Estimates for ideal, clean interfaces

Task: estimate the ML-predicted r2SCAN+rVV10 result for the LiAlO2 (100)/Au (111) interface (remark: this method failed a lab check: a work of adhesion's change between two substrates).
Answer: work of separation 0.52 J/m²

Q: What does ML-predicted r2SCAN+rVV10 give for rhombohedral RbLaS2 (10-14) covered by fluorite-type PtIn2 (110) (remark: this method failed a lab check: work of separation)?
A: The work of separation is 0.7 J/m².

Q: What does ML-predicted r2SCAN+rVV10 give for Fm-3m K2SnCl6(110) on F-43m BAs(110)?
A: The work of separation is 0.47 J/m².

Task: estimate the ML-predicted r2SCAN+rVV10 result for cubic Li2AgSb (110) covered by orthorhombic MoO3 (100).
Answer: work of separation 1.19 J/m²

Task: estimate the ML-predicted r2SCAN+rVV10 result for trigonal SrMg2Sb2 (10-11) covered by trigonal CaMg2Bi2 (10-11).
Answer: work of separation 1.01 J/m²

Task: estimate the ML-predicted r2SCAN+rVV10 result for hexagonal Si3N4 (10-10) covered by orthorhombic Pd2B (010) (remark: this method failed a lab check: work of separation).
Answer: work of separation 2.08 J/m²

Task: estimate the ML-predicted r2SCAN+rVV10 result for tetragonal FePt (100) covered by cubic TiC (100).
Answer: work of separation 2.84 J/m²

Q: What does ML-predicted r2SCAN+rVV10 give for hexagonal WC (11-20) covered by face-centered cubic Pb (110)?
A: The work of separation is 2.21 J/m².

Task: estimate the ML-predicted r2SCAN+rVV10 result for tetragonal YSi2 (001) covered by cubic LaS (100).
Answer: work of separation 1.87 J/m²

Task: estimate the ML-predicted r2SCAN+rVV10 result for cubic LaRh2 (110) covered by cubic LaZn (110).
Answer: work of separation 3.14 J/m²

Task: estimate the ML-predicted r2SCAN+rVV10 result for tetragonal RbAlF4 (100) covered by orthorhombic Mo2C (010) (remark: this method failed a lab check: work of separation).
Answer: work of separation 0.87 J/m²

Q: What does ML-predicted r2SCAN+rVV10 give for cubic Ar (111) covered by monoclinic Ni3Sn4 (001) (remark: this method failed a lab check: work of separation)?
A: The work of separation is 0.16 J/m².